Source of all values: a machine-learned model estimating the named method's output, not calculations or measurements. Some random noise has been added.

Note that the ML-r2SCAN+rVV10 relaxed separation work (lower of the values for leaving the impurity on the film or on the substrate) for W-ended tungsten carbide-type WC(0001) covered first with a sheet density of 4.6e14 S atoms per cm² and then with Sn(100) (remark: this method has passed no lab check, and failed one on pairs that react) is about 1.0 J/m2.
The table lists the ML-r2SCAN+rVV10 relaxed separation energy per unit area for the Cd(0001)/CaO(110) (rock salt structure) junction incorporating 2.7 atoms/nm² of B (remark: this method failed a lab check: a work of adhesion's change between two substrates) as about 0.97 J/m².
Result for V(110) deposited over a sheet density of 8.3e14 Al atoms per cm² on La2SiO5(-101) (X1 oxyorthosilicate structure) (remark: this method failed a lab check: a work of adhesion's change between two substrates), ML-r2SCAN+rVV10 level, relaxed separation work (lower of the values for leaving the impurity on the film or on the substrate): 1.2 J/m2.
For reference, the ML-r2SCAN relaxed separation energy per unit area for the TiN(001)/Si2N2O(110) (sinoite structure) junction incorporating O at 0.18 monolayer coverage (remark: not checked against measurements) is about 1.1 J/m2.
Note on W(110) bonded to Si-ended 312 MAX-type Ti3SiC2(0001) with Cl at 4.9 atoms per nm² in between (remark: this method has passed no lab check, and failed one on pairs that react): work of separation with ML-r2SCAN+rVV10 is 1.7 J/m².
With exchange and correlation described by ML-r2SCAN+rVV10, the work of separation (relaxed separated slabs minus the joined interface, per unit area, with the impurity on its preferred side) for the Ni(111)/fluorite-type BaF2(111) interface after the addition of 0.23 ML of F (remark: this method failed a lab check: a work of adhesion's change between two substrates) is about 0.8 J/m².
The predicted work of separation for Cr(110) on CrB-type NbB(111) with an amount of S equivalent to 1/3 ML trapped beneath the film (remark: not checked against measurements), using ML-r2SCAN, is about 2.0 J/m².
Note on a film of Ni(111) on β-gallia-type Al2O3(100) with F impurities at 1.2e15 cm⁻² at the interface (remark: not checked against measurements): relaxed separation work (lower of the values for leaving the impurity on the film or on the substrate) with ML-r2SCAN is 0.42 J/m².
The value we adopt for the ML-r2SCAN+rVV10 interfacial work of separation (both surfaces relaxed, impurity retained by the one that binds it more strongly) of the In(101)-on-Si2N2O(010) (sinoite structure) interface carrying 9.3e14 atoms/cm² of Zr (remark: this method failed its lab check) is 2.8 J/m².
